Surrogate-model predictions

ML-predicted HSE06 predicts that an Au_C substitution next to substitutional silicon on the carbon sublattice in 4H-SiC (remark: shallow levels aren't counted) has a position of the -1/-2 level above the VBM of 2.7 eV.

surrogate HSE06 predicts that an extra Cr atom between lattice sites in the first coordination shell of interstitial H in c-Si (remark: shallow levels aren't counted) has a ε(+1/0) referenced to the valence band edge of 0.24 eV.

ML-predicted HSE06 gives a complex of one Ca atom in place of a host Al atom and Li substituting for Al at nearest-neighbour separation in sapphire (Al2O3) (remark: shallow levels aren't counted) a thermodynamic charge transition level (+2/+1) from the valence band of 0.4 eV.

ML-HSE06 gives Be on the C sublattice next to an extra N atom between lattice sites in C [Fd-3m] (remark: shallow levels aren't counted) a thermodynamic +1/0 level above the valence band of 1.46 eV.

ML-estimated HSE06 gives P on Hf's site next to interstitial N in monoclinic HfO2 (remark: shallow levels aren't counted) a ε(+4/+3) above the valence band maximum of 1.3 eV.

ML-estimated HSE06 predicts that the Zr monovacancy in the first coordination shell of interstitial Cu in HfZrO4 [Pc] (an ordered alloy) (remark: shallow levels aren't counted) has a -1/-2 ionization level above the VBM of 1.78 eV.

surrogate HSE06 gives a nearest-neighbor pair of a Cu_i interstitial and substitutional copper on the zinc sublattice in wurtzite ZnO (remark: shallow levels aren't counted) an energy of the +1/0 transition above the valence band top of 1.82 eV.

ML-estimated HSE06 predicts that a complex of Mg at a Si site and a Si atom at an interstitial site in sinoite (Si2N2O) (remark: shallow levels aren't counted) has a thermodynamic charge transition level (+2/+1) from the valence band of 0.71 eV.

ML-predicted HSE06 predicts that niobium in place of one aluminum atom paired with a Sc_Al substitution in wurtzite AlN [P63mc] (remark: shallow levels aren't counted) has a transition level above valence band (+2/+1) of 2.9 eV.

ML-HSE06 predicts that P substituting for O with substitutional Ge on the Y site as its nearest neighbour in bixbyite Y2O3 (remark: shallow levels aren't counted) has a +6/+4 thermodynamic level (from VBM) of 1.34 eV.

ML-HSE06 predicts that Ba occupying one Ti site and one Be atom in an interstitial position on neighbouring sites in anatase TiO2 (remark: shallow levels aren't counted) has a transition level above valence band (+1/0) of 1.4 eV.

ML-predicted HSE06 gives arsenic substituting for gallium paired with interstitial hydrogen in β-Ga2O3 [C2/m] (remark: shallow levels aren't counted) a ε(+3/+1) above the valence band maximum of 2.36 eV.

ML-predicted HSE06 gives the 1NN complex of the Li-on-Be substitution with C on the O sublattice in wurtzite BeO [P63mc] (remark: shallow levels aren't counted) a thermodynamic charge transition level (0/-1) from the valence band of 4.04 eV.

surrogate HSE06 predicts that I on O's site next to P on O's site in quartz (SiO2) [P3221] (remark: shallow levels aren't counted) has a ε(+4/+3) referenced to the valence band edge of 0.07 eV.

ML-HSE06 gives one C atom in place of a host Zr atom adjacent to an extra Cu atom between lattice sites in monoclinic ZrO2 (remark: shallow levels aren't counted) an energy of the -1/-3 transition above the valence band top of 4.42 eV.

ML-HSE06 predicts that a Fe_i interstitial beside C replacing a Ga atom in wurtzite GaN (remark: shallow levels aren't counted) has a position of the +2/+1 level above the VBM of 2.02 eV.